Calculated results with some random noise added

With approximate HSE06, we obtain for N on the O sublattice and one B atom in place of a host Si atom on neighbouring sites in hafnon (HfSiO4) (remark: B_Si–N_O(+4) has rearranged away from the named sites) a ε(+4/+3) above the valence band maximum of 1.1 eV. With approximate HSE06, we obtain for Sn substituting for In beside C on the O site in bixbyite In2O3 in Ia-3 (remark: at or just beyond a band edge in HSE06) a ε(0/-1) − E_V of 2.84 eV. With approximate HSE06, we obtain for the Mn_Ga-Sc_Ga pair in wurtzite GaN a ε(0/-1) above the valence band maximum of 1.94 eV. Calculations on Ca on Zr's site next to N on O's site in monoclinic ZrO2 in P21/c with approximate HSE06 (remark: Ca_Zr–N_O(+5) may not be converged) yield a +5/+3 level relative to the VBM of 0.09 eV. Calculations on a complex of W at a Hf site and a vacancy on the O site in m-HfO2 with approximate HSE06 yield a location of ε(+2/+1) above the valence band edge of 3.03 eV. Calculations on N vacancy in wurtzite AlN in P63mc with approximate HSE06 (remark: at or just beyond a band edge in HSE06) yield a thermodynamic charge transition level (-2/-3) from the valence band of 5.88 eV. With approximate HSE06, we obtain for B substituting for Si with the H interstitial as its nearest neighbour in Si2N2O in Cmc21 a location of ε(+1/0) above the valence band edge of 0.26 eV. Calculations on As in place of one Si atom paired with substitutional As on the Si sublattice in α-quartz SiO2 in P3221 with approximate HSE06 (remark: the host may rearrange around As_Si–As_Si(0)) yield a transition level above valence band (+2/0) of 2.54 eV. With approximate HSE06, we obtain for a single O vacancy next to a single Al atom replacing Sc in cubic Sc2O3 in Ia-3 a +1/0 ionization level above the VBM of 4.33 eV. With approximate HSE06, we obtain for S replacing a C atom paired with S substituting for C in 4H-SiC a location of ε(+1/0) above the valence band edge of 2.84 eV. Calculations on the C-on-O substitution with substitutional La on the Hf site as its nearest neighbour in Hf0.5Zr0.5O2 in hafnia's polar orthorhombic form, with Hf and Zr in alternate (001) planes with approximate HSE06 yield a ε(-1/-3) − E_V of 3.47 eV. With approximate HSE06, we obtain for a Mg_Sn substitution in rutile SnO2 a thermodynamic charge transition level (-1/-2) from the valence band of 0.63 eV. With approximate HSE06, we obtain for substitutional Zr on the Al sublattice beside Zr on the Al site in α-Al2O3 in R-3c a transition level above valence band (+1/0) of 6.08 eV. Calculations on Cu on Ga's site next to Sn on Ga's site in zinc-blende GaAs with approximate HSE06 (remark: at or just beyond a band edge in HSE06) yield a transition level for +1/0 relative to the VBM of -0.27 eV. With approximate HSE06, we obtain for an extra O atom between lattice sites and the P_Si substitutional defect on neighbouring sites in β-Si3N4 in P63/m a 0/-1 ionization level above the VBM of 2.15 eV. With approximate HSE06, we obtain for a vacancy left by a missing In atom and a single Si atom replacing Ga on neighbouring sites in In0.5Ga0.5As, with In and Ga in alternate (001) planes (the real alloy is mostly random) (remark: Si_Ga–v_In(-1) can rearrange into a lower defect; Si_Ga–v_In(-2) can rearrange into a lower defect; Si_Ga–v_In can rearrange into a lower defect) a location of ε(-1/-2) above the valence band edge of 0.54 eV. Calculations on the N_O-H_i pair in rhombohedral LaAlO3 with approximate HSE06 (remark: the host may rearrange around N_O–H_i(+2)) yield a ε(+4/+2) above the valence band maximum of 1.43 eV. With approximate HSE06, we obtain for an As_C substitution paired with tin substituting for carbon in C in Fd-3m (remark: As_C–Sn_C(0) may not be converged; As_C–Sn_C(-1) may not be converged; at or just beyond a band edge in HSE06) a transition level above valence band (0/-1) of 5.92 eV.